Machine-learning estimates for materials that may not exist (not first-principles results).

At the ML-r2SCAN level, AgF10Zn4 in R-3m, no. 166 shows an electron effective mass m* of 4.0 m0.
According to ML-r2SCAN+U+rVV10, IrO8Sn3 in R-3m, no. 166 has an electron effective mass m* of 6.7 m0.
According to ML-r2SCAN+rVV10, Nb2TeAtH9C11O5 in P1, no. 1 has an electron effective mass m* of 5.5 m0.
According to ML-r2SCAN+rVV10, Ba4Lu6O13 in Iba2, no. 45 has an electron effective mass m* of 0.65 m0.
According to ML-r2SCAN, K4P2Se6·4H2O in Cmce, no. 64 has an electron effective mass m* of 0.57 m0.
At the ML-r2SCAN+rVV10 level, Br8Cd3Rb2 in P-1, no. 2 shows an electron effective mass m* of 0.40 m0.
At the ML-r2SCAN+rVV10, without spin-orbit coupling, over all directions level, CdHg2S3 in Cmc2_1, no. 36 shows an electron effective mass m* of 0.078 m0.
According to ML-r2SCAN+U, Cs2Co(WO4)2·6H2O in P21/c has an electron effective mass m* of 11.3 m0.
According to ML-r2SCAN, Cs3NaAl3H13 in P63/mmc has an electron effective mass m* of 0.63 m0.
At the ML-r2SCAN level, F3Lu5O7Sr in Cmc2_1, no. 36 shows an electron effective mass m* of 0.52 m0.
According to ML-r2SCAN, O5RuSr2 in C2/c, no. 15 has an electron effective mass m* of 6.8 m0.
At the ML-r2SCAN+U level, Ni2O5Pr2 in P4_2/m, no. 84 shows an electron effective mass m* of 1.69 m0.
At the ML-r2SCAN+rVV10 level, C8H10ClN3O in P-1, no. 2 shows an electron effective mass m* of 5.9 m0.
At the ML-r2SCAN level, O4SnU in P2_1/c, no. 14 shows an electron effective mass m* of 14.7 m0.
At the ML-r2SCAN+rVV10 level, Si9H17NO4 in P21 shows an electron effective mass m* of 2.52 m0.
According to ML-r2SCAN+rVV10, C12H12AgN3O3S in P-1, no. 2 has an electron effective mass m* of 5.8 m0.